Please note that all values here are machine-learned estimates of the indicated method's results, not actual calculations or measurements. Some random noise has been added.

Entry for the Sr(111)-on-anti-CdI2-type Ta2C(01-11) interface carrying Cr at a coverage of 1.67 ML (remark: this method has passed no lab check, and failed one on pairs that react): ML-predicted r2SCAN+rVV10 relaxed work of separation = 2.15 J/m².
For reference, the ML-predicted HSE06 overall binding energy for a vacancy whose nearest neighbours include one Se and three As in silicon (remark: all defects neutral) is 8.3 eV.
The ML-predicted r2SCAN bulk-to-interface segregation energy for the Mn_i defect at the interface of ZrGe2 on Ge(001) (remark: an idealized interface) is -3.3 eV.
Note on the Cr_i defect at the buried interface of BaSi6-covered Si(001) (remark: an idealized interface): interfacial segregation energy with ML-predicted r2SCAN is -0.8 eV.
The predicted best-site segregation energy for substitutional Ge at the interface that Si(111) forms with HfRh3 (relaxed from COD 1537856) (remark: an idealized interface), using ML-predicted r2SCAN, is -0.2 eV.
Method: ML-predicted HSE06; property: binding energy (drop in energy from two distant neutral defects to one neutral pair); structure: the first-neighbour pair formed by the Zn interstitial and one S atom in place of a host O atom in bixbyite Y2O3; value: 0.2 eV.
Here the binding energy (drop in energy from two distant neutral defects to one neutral pair) for the 1NN complex of Sc at a site normally held by Zn with Y occupying one Zn site in zinc-blende ZnSe is given by ML-predicted HSE06 as 0.5 eV.
In the case of a single SnV defect in Ge (Fd-3m) after capturing interstitial N (remark: all defects neutral), the binding energy of the added interstitial from ML-predicted HSE06 is 2.59 eV.
In this work, the dopant segregation energy (positive if the dopant prefers the semiconductor interior to every interface site) for an extra vanadium atom between lattice sites at an interface site in the MoNi3 (relaxed from COD 1522820)/Si(110) stack (remark: an idealized interface) at the ML-predicted r2SCAN level is -2.3 eV.
The pair binding energy (neutral charge states, negative if unbound) for bulk hexagonal BN containing Si occupying one B site and a single Ta interstitial as nearest neighbours, according to ML-predicted HSE06, is 1.3 eV.
ML-predicted HSE06 predicts the total binding energy (energy released on assembling the neutral cluster from isolated neutral defects) for the STe3V complex in Si (Fd-3m) to be 11.0 eV.
ML-predicted HSE06 puts the interstitial detachment energy (cost of moving the added interstitial far from the cluster, all species neutral) for a single Na interstitial bound to a vacant site bordered by one Ge in substitutional positions in silicon at about 2.4 eV.
The predicted relaxed separation energy per unit area for a film of AgMg(110) on CuAl2-type W2B(101) with B at 0.81 monolayer coverage at the interface (remark: this method has passed no lab check, and failed one on pairs that react), using ML-predicted r2SCAN+rVV10, is about 2.6 J/m2.
At the ML-predicted HSE06 level, the pairing energy (isolated neutral defects minus neutral pair, positive if bound) for the 1NN complex of an extra Cu atom between lattice sites with the Zr_Ge substitutional defect in SiGe (F-43m) is about 0.9 eV.
The interfacial segregation energy (energy at the preferred interface site, taking the semiconductor interior as zero) for N occupying one Si site at the plane of contact between Zr5Si3 and Si(111) (remark: an idealized interface), according to ML-predicted r2SCAN, is -4.23 eV.
